a-Cu–Zr–Fe–P (35 at.% Cu, 27 at.% Zr, 13 at.% Fe and 25 at.% P) | ML-r2SCAN (remark: a learned potential made the glass) | formation energy: -0.51 eV/atom
Th2Pt2Al in P4/mbm | ML-r2SCAN | bulk modulus: 124 GPa